These calculated values have been blurred a little, so none is exact

Calculations on diffusing Ag interstitials [+1] in wurtzite BeO with approximate r2SCAN (remark: In r2SCAN a form with the displaced host atom further from the guest, or the host further rearranged, lies up to 0.2 eV below the lowest compact form) yield a migration barrier (within the (0 0 1) plane) of 0.45 eV. Calculations on Ag migration by the interstitial mechanism in InGaAs2 in P-4m2 (ordered zinc-blende, charge +1) with approximate r2SCAN yield a long-range migration barrier (in all three dimensions) of 0.26 eV.